Neural-network predictions for real and hypothetical materials (not calculations)

ML-r2SCAN with HSE06's shift run on non-crystalline zirconium titanium aluminum oxide (Zr₀.₇₇Ti₀.₁₃Al₀.₁O₁.₉₅) (remark: a learned potential made the glass; this method failed a lab check) finished: predicted Tauc bandgap Eg = 4.50 eV